Surrogate-model predictions

At the ML-r2SCAN+rVV10 level, Mn2Au (001) deposited on tantalum disilicide (10-10) shows an interfacial work of separation of 3.53 J/m².
According to ML-r2SCAN+rVV10, hafnium nitride (100) deposited on gold (100) has an interfacial work of separation of 2.49 J/m².
According to ML-r2SCAN+rVV10, cubic lanthanum (100) deposited on Sr2Nb5O9 (001) has an interfacial work of separation of 1.98 J/m².
According to ML-r2SCAN+rVV10, tungsten diboride (0001) deposited on vanadium monoboride (010) has an interfacial work of separation of 6.58 J/m².
At the ML-r2SCAN+rVV10 level, Fm-3m ZrN(100) on I4/mmm VNi3(101) shows an interfacial work of separation of 3.41 J/m².
At the ML-r2SCAN+rVV10 level, Fd-3m ZrW2(111) on P-3m1 MgI2(0001) (remark: this method failed a lab check: work of separation) shows an interfacial work of separation of 0.59 J/m².
According to ML-r2SCAN+rVV10, platinum (111) deposited on magnesium antimonate (001) (remark: this method failed a lab check: work of separation) has an interfacial work of separation of 2.18 J/m².
According to ML-r2SCAN+rVV10, TaMoN (001) deposited on boron carbide (010) (remark: this method failed a lab check: work of separation) has an interfacial work of separation of 2.12 J/m².
At the ML-r2SCAN+rVV10 level, P4132 Ta3Al2C(100) on Fm-3m Cs2TeCl6(110) (remark: this method failed a lab check: work of separation) shows an interfacial work of separation of 1.38 J/m².
According to ML-r2SCAN+rVV10, dicobalt silicide (001) deposited on thorium silicate (110) (remark: this method failed a lab check: work of separation) has an interfacial work of separation of 1.19 J/m².
According to ML-r2SCAN+rVV10, praseodymium bromide (10-10) deposited on cubic carbon (111) has an interfacial work of separation of 0.37 J/m².
According to ML-r2SCAN+rVV10, zirconium monosilicide (001) deposited on titanium dioxide (101) [P4_2/mnm] (remark: this method failed a lab check: work of separation) has an interfacial work of separation of 1.88 J/m².
According to ML-r2SCAN+rVV10, I4/mmm Na4OI2(001) on Fm-3m Mg2Si(110) has an interfacial work of separation of 0.19 J/m².
According to ML-r2SCAN+rVV10, hexagonal molybdenum disulfide (0001) deposited on copper scandium oxide (10-10) has an interfacial work of separation of 0.41 J/m².
According to ML-r2SCAN+rVV10, cubic copper(I) iodide (111)A deposited on hexagonal cadmium sulfide (0001)A has an interfacial work of separation of 0.61 J/m².
At the ML-r2SCAN+rVV10 level, copper germanium telluride (101) deposited on LaNi2 (100) shows an interfacial work of separation of 2.46 J/m².
At the ML-r2SCAN+rVV10 level, Fd-3m LaRu2(100) on Cmc21 SrBi2Ta2O9(100) (remark: this method failed a lab check: work of separation) shows an interfacial work of separation of 2.74 J/m².
According to ML-r2SCAN+rVV10, ruthenium (10-11) deposited on Cu3Au (111) has an interfacial work of separation of 3.82 J/m².
According to ML-r2SCAN+rVV10, B13C2 (01-12) deposited on gadolinium scandate (100) (remark: this method failed a lab check: work of separation) has an interfacial work of separation of 2.82 J/m².
According to ML-r2SCAN+rVV10, a film of potassium (110) on silica (100) (rutile type) (remark: this method failed a lab check: a work of adhesion's change between two substrates) has an interfacial work of separation of 0.78 J/m².
According to ML-r2SCAN+rVV10, Pm-3m MgAu(100) on F-43m BP(110) (remark: this method failed a lab check: work of separation) has an interfacial work of separation of 1.78 J/m².
At the ML-r2SCAN+rVV10 level, Imma Ca3GeO(121) on Fm-3m Rb2PtCl6(110) shows an interfacial work of separation of 1.46 J/m².
At the ML-r2SCAN+rVV10 level, molybdenum (100) deposited on ferroelectric orthorhombic hafnium oxide (100) (remark: this method failed a lab check: work of separation) shows an interfacial work of separation of 2.34 J/m².
According to ML-r2SCAN+rVV10, Mg3NF3 (100) deposited on lanthanum oxychloride (001) has an interfacial work of separation of 0.53 J/m².